Estimates for ideal, clean interfaces

Compound	Method	Ideal work of separation [J m⁻²]
Fm-3m Cu(100)/P-31c Ti6O(0001) interface	ML-estimated r2SCAN+rVV10	4.29